Surrogate-model predictions

1. monoclinic HfO2, In occupying one Hf site next to Ni at an interstitial site: ML-HSE06 (remark: shallow levels aren't counted) ε(0/-1) above the valence band maximum 3.54 eV